Calculated results with some random noise added

monoclinic ZrO2, C-on-O substitution paired with Cl occupying one O site at nearest-neighbour distance / approximate HSE06 (remark: a level of C_O–Cl_O may be missing) / binding energy for all-neutral constituents: 1.71 eV
MgO, +1 state of Co in interstitial configuration, rock-salt, unpaired electrons: 2 / approximate HSE06 / migration barrier (in all three dimensions): 0.02 eV
4H-SiC, one P atom in place of a host C atom adjacent to a single Cl atom replacing C / approximate HSE06 / 0/-1 level below the conduction band minimum: -0.32 eV
germanium, In on Ge's site next to Sb on Ge's site / approximate HSE06 / binding energy (Fermi level at the conduction band's bottom): 0.45 eV